Machine-learning estimates, not calculations

Calculations on Ti on the Si site paired with a Fe_i interstitial in 4H-SiC (space group P63mc) with ML-estimated HSE06 (remark: shallow levels aren't counted) yield a ε(+1/0) referenced to the valence band edge of 1.96 eV. Calculations on the nearest-neighbour configuration of In on the Ti sublattice and the Mn_i defect in rutile TiO2 (space group P42/mnm) with surrogate HSE06 (remark: shallow levels aren't counted) yield a thermodynamic +3/+2 level above the valence band of 1.23 eV. Calculations on Bi at a Si site next to substitutional Sc on the Si sublattice in diamond cubic Si (space group Fd-3m) with surrogate HSE06 (remark: shallow levels aren't counted) yield a ε(+1/0) − E_V of 0.02 eV. Calculations on a complex of a Cu_i interstitial and an extra, interstitial K atom in α-Al2O3 with ML-HSE06 (remark: shallow levels aren't counted) yield a (+3/+2) level measured from the valence band maximum of 2.33 eV. With ML-predicted HSE06, we obtain for a complex of the B_Ga substitutional defect and one Ti atom in place of a host Ga atom at nearest-neighbour separation in monoclinic Ga2O3 (remark: shallow levels aren't counted) a position of the +2/+1 level above the VBM of 0.29 eV. With surrogate HSE06, we obtain for the nearest-neighbour pair of interstitial O and the N_i defect in wurtzite GaN (space group P63mc) (remark: shallow levels aren't counted) a +2/+1 level, VBM-referenced of 0.48 eV. Calculations on interstitial Cr next to interstitial N in monoclinic HfO2 with ML-predicted HSE06 (remark: shallow levels aren't counted) yield a ε(+1/0) referenced to the valence band edge of 3.13 eV. Calculations on one S atom in place of a host O atom with interstitial H as its nearest neighbour in monoclinic ZrO2 with ML-estimated HSE06 (remark: shallow levels aren't counted) yield a +5/+3 charge-state transition energy above the VBM of 1.24 eV.